Source of all values: a machine-learned model estimating the named method's output, not calculations or measurements. Some random noise has been added.

With estimated HSE06, the binding energy (positive if they attract) (between neutral defects) for F on O's site next to interstitial Ag in β-Ga2O3 (C2/m) is -0.1 eV.
Note that the estimated r2SCAN solute segregation energy (energy with the dopant at its preferred interface site less that with it in the semiconductor) for tellurium occupying one Si site sitting between the PdTe<sub>2</sub> film and the SiGe (110) surface (remark: an idealized interface) is -2.14 eV.
For substitutional aluminum in the interfacial region of C<sub>49</sub>-TiSi<sub>2</sub>/Ge (001) (remark: an idealized interface), the interfacial dopant segregation energy expected from estimated r2SCAN is -0.61 eV.
We report the estimated HSE06 interstitial binding energy (relative to the existing neutral cluster and a distant neutral interstitial, positive if bound) for the aluminum interstitial held at a monovacancy with three C substituted in its first shell in silicon as about 6.4 eV.
The entry for Mo (110) on Fe2P-type Pd<sub>2</sub>Si (10-11) with 1.3e15 fluorine atoms per square centimetre where the two meet (remark: not checked against measurements) records the estimated r2SCAN work of separation after relaxation as 0.33 J m-2.
The estimated r2SCAN prediction for the work of adhesion (energy per area to part the interface into relaxed surfaces, leaving the impurity where the energy is lower) of Li (110)/wurtzite-type ZnO (10-10) with carbon at 12.9 atoms per nm² between film and substrate (remark: not checked against measurements) is 0.74 J m-2.
This section concerns Ru (0001) deposited over a sheet density of 4.1e14 chlorine atoms per cm² on HfO<sub>2</sub> (111) (baddeleyite type) (remark: not checked against measurements), whose separation energy per unit area (after relaxation, impurity kept on the side that minimizes the energy) in estimated r2SCAN is 0.11 J m-2.
For a complex of a Ca substitutional on Ti and a Mn substitutional on Ti (Ca$_\text{Ti}$–Mn$_\text{Ti}$) in rutile titanium(IV) oxide, the estimated HSE06 complex binding energy (neutral defects, positive if bound) is 1.3 eV.
